Ca/Sr site exchange in B<sub>6</sub>CaGeO<sub>18</sub>Sr<sub>6</sub> (space group #148) (charge: 0) was studied in ML-r2SCAN, where its E<sub>f</sub> (close antisite pair) equals 0.31 eV.
Within ML-r2SCAN+U, Ti/O site exchange in O<sub>2</sub>Ti (space group #136) (charge: 0) is found to have an E<sub>f</sub> (close antisite pair) of 9.27 eV.